A fitted model's guesses (not simulated directly)

ML-DFT (PBEsol) gives Y4Cu2S [C2/m, monoclinic] a bulk resistivity at room temperature of 86 μΩ cm. ML-DFT (r2SCAN) gives K2Zr3Ti9Te8C8 [Cm, monoclinic] a bulk resistivity at room temperature of 47 μΩ cm. ML-DFT (PBEsol) gives TiNbMnCo [R3m, rhombohedral] a bulk resistivity at room temperature of 30.5 μΩ cm. ML-DFT (PBEsol) gives Ta2InB [P63/mmc] a bulk resistivity at room temperature of 20.2 μΩ cm.